Estimated by a model fitted to DFT

β-Ga2O3 (space group C2/m), nearest-neighbour configuration of the Ga_i defect and one Ga atom in an interstitial position / ML-predicted HSE06 (remark: shallow levels aren't counted) / +2/0 thermodynamic level below the CBM 0.16 eV